platinum silicide deposited on gallium nitride (000$\bar{1}$) was studied in ML-r2SCAN meta-GGA, where its interfacial energy per unit area (γ$_{int}$) equals 1.09 J/m2.
ErZn$_{12}$ deposited on SiGe(001) was studied in ML-r2SCAN meta-GGA, where its interfacial energy per unit area (γ$_{int}$) equals 0.84 J/m2.
Within ML-r2SCAN meta-GGA, ScNiSi deposited on AlGaSb$_{2}$(001) is found to have an interfacial energy per unit area (γ$_{int}$) of 0.58 J/m2.
Within ML-r2SCAN meta-GGA, HfMo$_{2}$ deposited on cadmium selenide (10$\bar{1}$0) is found to have an interfacial energy per unit area (γ$_{int}$) of 0.45 J/m2.
Within ML-r2SCAN meta-GGA, rhenium monosilicide deposited on indium arsenide (110) is found to have an interfacial energy per unit area (γ$_{int}$) of 1.58 J/m2.
Within ML-r2SCAN meta-GGA, Zr3In on BP(001) is found to have an interfacial energy per unit area (γ$_{int}$) of 0.28 J/m2.
Within ML-r2SCAN meta-GGA, VPt on ZnSe(110) is found to have an interfacial energy per unit area (γ$_{int}$) of 1.25 J/m2.
Within ML-r2SCAN meta-GGA, Hf$_{3}$Si$_{2}$ deposited on gallium antimonide (110) is found to have an interfacial energy per unit area (γ$_{int}$) of 0.96 J/m2.
TiGa$_{3}$ deposited on 6H-SiC(0001) was studied in ML-r2SCAN meta-GGA, where its interfacial energy per unit area (γ$_{int}$) equals 1.54 J/m2.
palladium deposited on germanium(111) was studied in ML-r2SCAN meta-GGA, where its interfacial energy per unit area (γ$_{int}$) equals -2.82 J/m2.
Within ML-r2SCAN meta-GGA, VNi$_{2}$Ga deposited on AlGaN$_{2}$(000$\bar{1}$) is found to have an interfacial energy per unit area (γ$_{int}$) of 1.62 J/m2.
tin triphosphide deposited on CdZnTe$_{2}$(110) was studied in ML-r2SCAN meta-GGA, where its interfacial energy per unit area (γ$_{int}$) equals 0.62 J/m2.
RhPb deposited on SiGe(110) was studied in ML-r2SCAN meta-GGA, where its interfacial energy per unit area (γ$_{int}$) equals -0.33 J/m2.
Within ML-r2SCAN meta-GGA, thulium deposited on SiGe(110) is found to have an interfacial energy per unit area (γ$_{int}$) of -2.50 J/m2.
Within ML-r2SCAN meta-GGA, RuZn$_{3}$ deposited on gallium nitride (0001) is found to have an interfacial energy per unit area (γ$_{int}$) of 1.32 J/m2.
Within ML-r2SCAN meta-GGA, PtTe on InGaAs2(001) is found to have an interfacial energy per unit area (γ$_{int}$) of 0.57 J/m2.
Within ML-r2SCAN meta-GGA, Yb$_{3}$Ge$_{5}$ deposited on AlGaN$_{2}$(0001) is found to have an interfacial energy per unit area (γ$_{int}$) of 1.36 J/m2.
Within ML-r2SCAN meta-GGA, VIr$_{3}$ deposited on zinc sulfide (110) is found to have an interfacial energy per unit area (γ$_{int}$) of 1.73 J/m2.
VIr$_{3}$ deposited on zinc oxide (0001) was studied in ML-r2SCAN meta-GGA, where its interfacial energy per unit area (γ$_{int}$) equals 1.54 J/m2.
titanium monoantimonide deposited on InGaAs$_{2}$(110) was studied in ML-r2SCAN meta-GGA, where its interfacial energy per unit area (γ$_{int}$) equals 0.47 J/m2.
Within ML-r2SCAN meta-GGA, Hf$_{5}$Sn$_{3}$ deposited on gallium nitride (10$\bar{1}$0) is found to have an interfacial energy per unit area (γ$_{int}$) of 0.04 J/m2.
TaCr$_{2}$ deposited on AlGaAs$_{2}$(001) was studied in ML-r2SCAN meta-GGA, where its interfacial energy per unit area (γ$_{int}$) equals 1.13 J/m2.
Within ML-r2SCAN meta-GGA, ScCo deposited on O-terminated diamond(001) is found to have an interfacial energy per unit area (γ$_{int}$) of -5.93 J/m2.
Within ML-r2SCAN meta-GGA, lanthanum dihydride deposited on O-terminated diamond(110) is found to have an interfacial energy per unit area (γ$_{int}$) of -3.13 J/m2.